README: all listed values are machine-learned estimates of what the stated method would give and should not be cited as calculations or measurements. Some random noise has been added.

Our ML-predicted r2SCAN estimate of the relaxed adhesion energy (work per area to split the interface, minimized over which surface keeps the impurity) for Ag(111) bonded to ζ-Fe2N-type W2C(101) with C at a dose of 8.2e14 cm^-2 in between (remark: not checked against measurements) is 1.1 J/m².
For the Au(111)/Ta3N5(011) (pseudobrookite structure) interface with 7.1e14 atoms/cm² of Cl (remark: this method failed its lab check), we find the ML-predicted r2SCAN+rVV10 relaxed film-substrate work of separation to be about 1.01 J/m2.
This section concerns a film of CoAl(110) on rock salt-type MgO(001) with 1.3e15 atoms/cm² of Mn at the interface (remark: this method failed a lab check: a work of adhesion's change between two substrates), whose work of adhesion (energy per area to part the interface into relaxed surfaces, leaving the impurity where the energy is lower) in ML-predicted r2SCAN+rVV10 is 2.0 J/m2.
The value we adopt for the ML-predicted r2SCAN interfacial segregation energy of one Li atom in an interstitial position at the interface between ScPt3 and Si(001) (remark: an idealized interface) is -1.1 eV.
The value we adopt for the ML-predicted r2SCAN interface segregation energy (lowest-energy interface site minus semiconductor bulk site) of one B atom in an interstitial position placed at the NiAl (CsCl type)-on-Si(110) interface (remark: an idealized interface) is about -2.56 eV.
Turning to the In-on-Si substitution sitting between the PtGe (MnP type) film and the Si(001) surface (remark: an idealized interface), the ML-predicted r2SCAN segregation energy per atom (most stable interface position minus a position inside the semiconductor) amounts to -1.2 eV.
In ML-predicted r2SCAN, the bulk-to-interface segregation energy associated with substitutional Zn on the Si site at the junction of IrGe (MnP type) and SiGe(110) (remark: an idealized interface) is -0.7 eV.
Within ML-predicted HSE06, the capture energy (drop in energy on adding one neutral interstitial to the neutral cluster) for the defect in Si made by adding interstitial B to a single B2V defect comes to 5.7 eV.
Note that the ML-predicted HSE06 pair binding energy (neutral charge states, negative if unbound) for W at a site normally held by Ge next to the Ga_Si substitutional defect in SiGe (F-43m) is about 0.2 eV.
As for Ni(001) on fluorite-type SrF2(111) with 1.3e15 atoms/cm² of Mn trapped beneath the film (remark: not checked against measurements), the relaxed work of separation (cost per unit area of detaching the film, with the impurity on the more favourable face) with ML-predicted r2SCAN comes out at 0.6 J/m2.
Turning to the Be_Al substitutional defect with one Cr atom in an interstitial position as its nearest neighbour in LaAlO3, the ML-predicted HSE06 pair binding strength (energy by which the neutral pair lies below its separate neutral constituents) amounts to 5.8 eV.
If ML-predicted HSE06 is used for the nearest-neighbour pair of an interstitial Au atom and Na at a site normally held by Si in Si (Fd-3m), the resulting association energy (energy released on pairing, with all species neutral) is 3.46 eV.
The value we adopt for the ML-predicted HSE06 interstitial detachment energy (cost of moving the added interstitial far from the cluster, all species neutral) of one Zr atom in an interstitial position trapped by a dopant-vacancy complex of composition As2V in silicon is 2.90 eV.
The ML-predicted r2SCAN data give the interface segregation energy for one Hf atom in an interstitial position at the interface between PtSn (relaxed from COD 1539840) and Si(111) (remark: an idealized interface) as about -2.83 eV.
The ML-predicted HSE06 data give the pair binding energy for the nearest-neighbour pair of substitutional Ta on the Si site and substitutional Cd on the Si site in silicon (remark: all defects neutral) as 1.3 eV.
